Machine-learning estimates, not calculations

At the estimated DFT-HSE06 level, Ge on Ga's site next to Sn on Ga's site in zinc-blende GaAs (F-43m) shows an E_b for Ge_Ga^{•} + Sn_Ga^{•} -> (Ge_Ga-Sn_Ga)^{••} (positive = bound) of -0.28 eV.
According to ML-DFT-HSE06, beryllium substituting for silicon adjacent to a nitrogen interstitial in 4H-SiC has an E_b for Be_Si′′ + N_i^{×} -> (Be_Si-N_i)′′ (positive = bound) of 0.95 eV.
At the surrogate DFT-HSE06 level, yttrium substituting for gallium adjacent to a cobalt interstitial in GaN shows an E_b for Fermi level at the conduction band minimum (positive = bound) of 0.23 eV.
According to surrogate DFT-HSE06, zirconium substituting for gallium adjacent to a nitrogen interstitial in β-Ga2O3 has an E_b for neutral defects (positive = bound) of 2.34 eV.
According to estimated DFT-HSE06, a fluorine interstitial adjacent to an iron interstitial in alpha-Al2O3 has an E_b for F_i′ + Fe_i^{•} -> (F_i-Fe_i)^{×} (positive = bound) of 0.82 eV.
According to surrogate DFT-HSE06, nitrogen substituting for oxygen adjacent to a nitrogen interstitial in monoclinic HfO2 (No. 14) has an E_b for Fermi level at the host's own trapped hole's level (positive = bound) of -1.86 eV.